# Approximate values from a learned model for materials that may not exist

With ML-r2SCAN+rVV10, we obtain for Cu2SnO5 (025) [Cmcm, No. 63] (from the bulk band edges) an ionization energy of 6.78 eV.
Calculations on ZnTl2O4 (100) [Fd-3m, No. 227] (from the bulk band edges) with ML-r2SCAN meta-GGA yield an ionization energy of 6.16 eV.
With ML-r2SCAN+rVV10, we obtain for the (010) surface of Sr2Sn2S5 [Cmc21] (from the bulk band edges) an ionization energy of 5.48 eV.
With ML-r2SCAN meta-GGA, we obtain for Ba2Sb6O15(WO3)2 (111) [C2/m, No. 12] (from the bulk band edges) an ionization energy of 5.90 eV.
Calculations on the (10-11) surface of WMoF6 [R-3] (from the bulk band edges) with ML-r2SCAN+U yield an ionization energy of 6.25 eV.
Calculations on a (10-1) slab of BiRuO(PO4) [P2_1/c, No. 14] (from the bulk band edges) with ML-HSE06 hybrid DFT yield an ionization energy of 5.46 eV.
Calculations on In2Sb4O9 (211) [Pbam, No. 55] (from the bulk band edges) with ML-HSE06 hybrid DFT yield an ionization energy of 6.47 eV.
Calculations on NaInS2 (10-110) [R-3m, No. 166] (from the bulk band edges) with ML-r2SCAN meta-GGA yield an ionization energy of 5.82 eV.
Calculations on Fr2NaIrF6 (111) [Fm-3m, No. 225] (from the bulk band edges) with ML-r2SCAN meta-GGA yield an ionization energy of 3.63 eV.
With ML-r2SCAN meta-GGA, we obtain for Li2NiBP2S7 (11-22) [P312, No. 149] (from the bulk band edges) an ionization energy of 5.92 eV.
With ML-HSE06 hybrid DFT, we obtain for a (102) slab of NbO(PO4) [P4_12_12, No. 92] (from the bulk band edges) an ionization energy of 10.32 eV.
With ML-HSE06 hybrid DFT, we obtain for Cs2MgI4 (101) [Pnma, No. 62] (from the bulk band edges) an ionization energy of 6.53 eV.
Calculations on LiIn7Nb8F48 (0001) [R-3, No. 148] (from the bulk band edges) with ML-HSE06 hybrid DFT yield an ionization energy of 7.30 eV.
With ML-HSE06 hybrid DFT, we obtain for NaReSnPbO6 (10-1) [P2_1/c, No. 14] (from the bulk band edges) an ionization energy of 5.30 eV.
With ML-HSE06 hybrid DFT, we obtain for OsMo7Se16 (010) [Cm, No. 8] (from the bulk band edges) an ionization energy of 5.30 eV.
With ML-HSE06 hybrid DFT, we obtain for Li3Zn2SbSeO8 (12-1) [P1, No. 1] (from the bulk band edges) an ionization energy of 7.07 eV.
With ML-r2SCAN meta-GGA, we obtain for Ga35AlN36 (11-20) [P3m1, No. 156] (from the bulk band edges) an ionization energy of 5.97 eV.
With ML-r2SCAN meta-GGA, we obtain for the (101) surface of Sm(SO3)Cl [Pnma] (from the bulk band edges) (remark: 4f levels left out) an ionization energy of 8.12 eV.
Calculations on GaY3O6 (10-14) [R-3, No. 148] (from the bulk band edges) with ML-r2SCAN meta-GGA yield an ionization energy of 5.73 eV.
Calculations on anti-K2NiF4-type Ca4P2O (001) (from the bulk band edges) with ML-r2SCAN meta-GGA yield an ionization energy of 3.67 eV.
With ML-r2SCAN meta-GGA, we obtain for the (100) surface of K2Te2O5 [C2/c] (from the bulk band edges) an ionization energy of 4.98 eV.
Calculations on Ba4AlNbO8 (111) [Cmmm, No. 65] (from the bulk band edges) with ML-r2SCAN meta-GGA yield an ionization energy of 3.64 eV.
With ML-HSE06 hybrid DFT, we obtain for NaLaMgWO6 (001) [P2_1/m, No. 11] (from the bulk band edges) an ionization energy of 6.34 eV.
With ML-HSE06 hybrid DFT, we obtain for the (10-12) surface of Mg2HgO3 [P-3m1] (from the bulk band edges) an ionization energy of 5.94 eV.
With ML-r2SCAN meta-GGA, we obtain for Na3TaO4 (010) [P2/c, No. 13] (from the bulk band edges) an ionization energy of 5.24 eV.
With ML-r2SCAN meta-GGA, we obtain for a (010) slab of SbO(CrO4) [P-1, No. 2] (from the bulk band edges) an ionization energy of 7.24 eV.
Calculations on Bi2OS2 (102) [P4/nmm, No. 129] (from the bulk band edges) with ML-HSE06 hybrid DFT yield an ionization energy of 5.25 eV.
With ML-r2SCAN meta-GGA, we obtain for Ca3NiGeO6 (11-20) [R-3c, No. 167] (from the bulk band edges) an ionization energy of 3.87 eV.
With ML-r2SCAN+U, we obtain for K8Mn6ZnCuO8 (010) [Iba2, No. 45] (from the bulk band edges) an ionization energy of 1.93 eV.
With ML-HSE06 hybrid DFT, we obtain for CsAg2IBr2 (001) [P2_1/m, No. 11] (from the bulk band edges) an ionization energy of 6.00 eV.
With ML-r2SCAN meta-GGA, we obtain for CsTl3(SeO3)2 (10-11) [P-3, No. 147] (from the bulk band edges) an ionization energy of 5.19 eV.
With ML-r2SCAN meta-GGA, we obtain for the (001) surface of Sr3Ge2B6O16 [P-1] (from the bulk band edges) an ionization energy of 6.91 eV.